Surrogate-model predictions for real and hypothetical materials (not simulated directly):

With ML-r²SCAN+rVV10, we obtain for MgB2Se6 (2L) (remark: this method failed a lab check) a work of separation of 0.264 J m⁻². With ML-r²SCAN+rVV10, we obtain for Sb2Se2S (2L) (remark: this method failed a lab check) a work of separation of 0.297 J m⁻². With ML-r²SCAN+rVV10, we obtain for bilayer SiSb2Te4 (remark: this method failed a lab check) a work of separation of 0.329 J m⁻². With ML-r²SCAN+rVV10, we obtain for Au2S3O10 (2L) (remark: this method failed a lab check) a work of separation of 0.254 J m⁻². Calculations on bilayer NbReTe4 with ML-r²SCAN+rVV10 (remark: this method failed a lab check) yield a work of separation of 0.347 J m⁻². With ML-r²SCAN+rVV10, we obtain for Ti2AsSe2 (2L) (remark: this method failed a lab check) a work of separation of 0.373 J m⁻². With ML-r²SCAN+rVV10, we obtain for NiCPH3O3 (2L) (remark: this method failed a lab check) a work of separation of 0.250 J m⁻². With ML-r²SCAN+rVV10, we obtain for bilayer FeO(OH)2 (remark: this method failed a lab check) a work of separation of 0.814 J m⁻². Calculations on bilayer CdIn2Te4 with ML-r²SCAN+rVV10 (remark: this method failed a lab check) yield a work of separation of 0.267 J m⁻². With ML-r²SCAN+rVV10, we obtain for TaRuTe4 (2L) (remark: this method failed a lab check) a work of separation of 0.365 J m⁻². With ML-r²SCAN+rVV10, we obtain for (PdO)2SeO4 (2L) (remark: this method failed a lab check) a work of separation of 0.426 J m⁻². Calculations on AgCSeO3F3 (2L) with ML-r²SCAN+rVV10 (remark: this method failed a lab check) yield a work of separation of 0.191 J m⁻². Calculations on As2PS5(SH) (2L) with ML-r²SCAN+rVV10 (remark: this method failed a lab check) yield a work of separation of 0.232 J m⁻². Calculations on LiNbCl6 (2L) with ML-r²SCAN+rVV10 (remark: this method failed a lab check) yield a work of separation of 0.215 J m⁻². Calculations on LiNbBr6 (2L) with ML-r²SCAN+rVV10 (remark: this method failed a lab check) yield a work of separation of 0.224 J m⁻². With ML-r²SCAN+rVV10, we obtain for InBiGa2Se6 (2L) (remark: this method failed a lab check) a work of separation of 0.277 J m⁻².